Machine-learning estimates, not calculations

With surrogate r2SCAN+rVV10, we obtain for aluminum antimonide (111)B covered by discandium carbide (0001) (remark: this method failed a lab check: work of separation) a W_sep of 2.4 J/m².
Calculations on iron(110) covered by Nb3Te4(10-10) with surrogate r2SCAN+rVV10 yield a W_sep of 1.9 J/m².
With surrogate r2SCAN+rVV10, we obtain for molybdenum diselenide (0001) covered by barium orthostannate (001) a W_sep of 0.4 J/m².
With surrogate r2SCAN+rVV10, we obtain for Pm-3n Mo3Ge(111) on Fd-3m Bi2Ru2O7(111) a W_sep of 3.4 J/m².
With surrogate r2SCAN+rVV10, we obtain for zirconium monotelluride (10-11) covered by nickel monosilicide (111) a W_sep of 2.9 J/m².
With surrogate r2SCAN+rVV10, we obtain for chromium(110) covered by nickel(II) sulfide (02-21) a W_sep of 3.6 J/m².
With surrogate r2SCAN+rVV10, we obtain for yttrium nitride (100) covered by titanium trisulfide (001) a W_sep of 0.8 J/m².
With surrogate r2SCAN+rVV10, we obtain for tetragonal barium titanate (210) covered by iron rhodium (110) (remark: this method failed a lab check: work of separation) a W_sep of 1.8 J/m².
With surrogate r2SCAN+rVV10, we obtain for dititanium carbide (100) covered by YPt3(100) a W_sep of 4.1 J/m².
Calculations on Im-3m Cr(111) on P6/mmm ScB2(0001) with surrogate r2SCAN+rVV10 yield a W_sep of 5.6 J/m².
Calculations on Fm-3m Co(111) on Pnnm CaCl2(010) with surrogate r2SCAN+rVV10 (remark: this method failed a lab check: work of separation) yield a W_sep of 0.7 J/m².
Calculations on the strontium(001)–nickel monosilicide (111) interface with surrogate r2SCAN+rVV10 (remark: this method has passed no lab check, and failed one on pairs that react) yield a W_sep of 1.9 J/m².
With surrogate r2SCAN+rVV10, we obtain for lithium oxide (111) covered by magnesium tungstate (110) a W_sep of 0.6 J/m².
With surrogate r2SCAN+rVV10, we obtain for zinc tungstate (010) covered by gold(110) (remark: this method failed a lab check: work of separation) a W_sep of 0.7 J/m².
With surrogate r2SCAN+rVV10, we obtain for Im-3m Ir3Ge7(100) on Pa-3 PtAs2(100) (remark: this method failed a lab check: work of separation) a W_sep of 2.2 J/m².
Calculations on Ca3SiO(100) covered by HoRh(110) with surrogate r2SCAN+rVV10 (remark: this method failed a lab check: work of separation) yield a W_sep of 1.3 J/m².
With surrogate r2SCAN+rVV10, we obtain for P63/mmc Re(0001) on P6/mmm SrPd5(0001) a W_sep of 4.5 J/m².
Calculations on YIr2(111) covered by Ta3AlC2(0001) with surrogate r2SCAN+rVV10 yield a W_sep of 4.6 J/m².
With surrogate r2SCAN+rVV10, we obtain for P63mc InN(11-20) on C2/m BaBiO3(10-1) a W_sep of 1.4 J/m².
Calculations on AlInAs2(100) [zincblende (110)] covered by Nb3Si2(110) with surrogate r2SCAN+rVV10 (remark: this method failed a lab check: work of separation) yield a W_sep of 2.5 J/m².
Calculations on R-3m RbLuSe2(0001) on I-42d CuInSe2(110) with surrogate r2SCAN+rVV10 yield a W_sep of 0.3 J/m².
With surrogate r2SCAN+rVV10, we obtain for HoTl(100) covered by A15 tungsten(110) a W_sep of 3.9 J/m².
With surrogate r2SCAN+rVV10, we obtain for CuAu3(100) covered by Ti6Ge5(010) a W_sep of 3.1 J/m².
With surrogate r2SCAN+rVV10, we obtain for lutetium(10-10) covered by hafnium tritelluride (001) a W_sep of 2.2 J/m².